Machine-learning estimates for known or invented materials (not simulated directly):

We ran ML-r²SCAN+U on rhombohedral SmMn(SeO3)2Rb (space group R-3, #148) and found that its vibrational Helmholtz energy A_vib at 200 K is 36.4 meV per atom.
We ran ML-r²SCAN+U on Zn12Ni3B2O18 (space group R-3) and found that its vibrational Helmholtz energy A_vib at 200 K is 58.4 meV per atom.
When cubic Fe3AgN (space group Pm-3m, #221) is calculated with ML-r²SCAN, the vibrational Helmholtz energy A_vib at 200 K is 29.5 meV per atom.
When rhombohedral SrMg2Si13As9P2 (space group R-3m, #166) is calculated with ML-r²SCAN, the vibrational Helmholtz energy A_vib at 200 K is 29.2 meV per atom.
When orthorhombic La3ErSe6 (space group Cmc21, #36) is calculated with ML-r²SCAN+rVV10, the vibrational Helmholtz energy A_vib at 200 K is -9.7 meV per atom.
We ran ML-r²SCAN+U on MgCr5Fe4P2O25 (space group Pc) and found that its vibrational Helmholtz energy A_vib at 200 K is 72.7 meV per atom.
When monoclinic Sb2S3 (space group C2/m, #12) is calculated with ML-r²SCAN+rVV10, the vibrational Helmholtz energy A_vib at 200 K is 4.3 meV per atom.
We ran ML-r²SCAN on rhombohedral Am6Ti3S5 (space group R-3m, #166) and found that its vibrational Helmholtz energy A_vib at 200 K is 3.8 meV per atom.
We ran ML-r²SCAN on monoclinic Tm2O2(SO4) (space group C2/c, #15) and found that its vibrational Helmholtz energy A_vib at 200 K is 71.1 meV per atom.
When tetragonal SrInAlO4 (space group I4mm, #107) is calculated with ML-r²SCAN, the vibrational Helmholtz energy A_vib at 200 K is 54.3 meV per atom.
When orthorhombic AgSn3AuS6 (space group Pna21, #33) is calculated with ML-r²SCAN, the vibrational Helmholtz energy A_vib at 200 K is 3.9 meV per atom.
When orthorhombic TiSb2 (space group Cmcm, #63) is calculated with ML-r²SCAN, the vibrational Helmholtz energy A_vib at 200 K is 1.7 meV per atom.